Estimates, from a fitted model

# ML-estimated C33 [GPa]; ML-estimated ΔH_f [eV/atom]; ML-estimated total thermal conductivity [W/(cm K)]
Ba₃Ru₂O₇: 199 -2.26 0.0232
Mg₀.₀₂₉Hf₀.₀₂₉Al₀.₆₅₉₄In₀.₂₈₂₆N: 306 -1.16 0.123
Yb₅Fe₁₇Cr₄Si₆: 234 -0.30 0.066
Bi₀.₉₂Ga₀.₀₈: 52 0.01 0.059
ordered Ba₀.₂Ca₀.₈S: 113 -2.44 0.0493
ZrF2: 121 -3.28 0.070
Mn₅Ge₄: 213 -0.17 0.0324
SmRu₂Si₁.₉Ge₀.₁ (#139): 205 -0.88 0.285
YFe₃Pt: 212 -0.39 0.099
LuNO₄: 144 -1.75 0.0373
HoNi2O2C: 284 -1.54 0.135
Rb₃DyTe₃ (#160): 33.9 -1.37 0.0073
CeNi₂B₂Cr (#139): 261 -0.47 0.091